| Crystal | Symmetry | System | Theory | Remark | Result |
|---|---|---|---|---|---|
| RbLi3Nb4Pd12O21 | Pm | (10-1) surface | ML-r2SCAN+rVV10 | - | surface energy per unit area 1.1 J m-2 |
| Y₃In on top of a-ZrO₂, with 2 interfacial O atoms per nm² | - | - | ML-r²SCAN | a learned potential made the glass | rigid work of separation 4.5 J m-2 |
| gallium(III) nitride (GaN) | P6₃mc, #186 | Ga-site Mg | ML-DD-RSH-CAM | further charges may be stable | (+/0) donor level above the valence band 0.1 eV |
| CaY₂In₃Ni₃ | Cmmm, #65 | - | ML-r²SCAN | - | bulk modulus 78 GPa |
| amorphous Ti₆Sb₂₂Se₇₂ | - | - | ML-r2SCAN+rVV10 | a learned potential made the glass | density (d) 4.8 g/cc |
| Fm-3m Ir(111) on Cmcm MgTi2O5(001), fit 2 | - | - | ML-r2SCAN+rVV10 | this method failed a lab check | work of separation 1.3 J m-2 |
| MgSe/Ge on CdSe(110) | - | - | ML-HSE06+SOC | this method failed a lab check | conduction band offset ΔE_c (positive if lower in the first layer) -1.1 eV |
| Zr12Ga5Sb3N8 | P63/mmc | (10-10) surface | an ML model of the study of adsorption in HSE06 (starting from r2SCAN's structures) | - | DFT-HSE06 adsorption energy of atomic hydrogen -0.6 eV |
| Y3Ge2Te | Pmmn | - | ML-r2SCAN+rVV10 | without LO-TO splitting | highest Γ-point phonon frequency 211 cm⁻¹ |
| TlCa₂VCl₈ | P-1, #2 | - | ML-r2SCAN+U+rVV10 | - | predicted energy band gap 1.4 eV |
| AcCrMoO₆ | P312, #149 | - | ML-r2SCAN+U and HSE06 | - | high-frequency dielectric constant ε_∞ 4.7 |
| C₇H₁₃Br₃OTe | P-1, #2 | neutral vacancy on the C sublattice, μ_C at the C-rich limit | ML-r²SCAN | - | defect formation enthalpy ΔH_f 0.3 eV |
| crystalline Ti3AlN4 on amorphous HfO2 with 7 O/nm² between them | - | - | ML-r²SCAN | a learned potential made the glass; this method failed a lab check | WF_eff 5.3 eV |
| Y₁₅Mn₅Fe₅Se₁₄S₂₁ | P-1, #2 | - | ML-r2SCAN and HSE06 | - | static dielectric constant ε_0 18 |
| LaCuMnSe₃ | P2/c, #13 | temp. 300 K | ML-r²SCAN | - | k_L (no isotope scattering) 1.1 W m⁻¹ K⁻¹ |
| TaNb₂Zn | P4mm, #99 | - | ML-r²SCAN | - | predicted energy band gap 0.0 eV |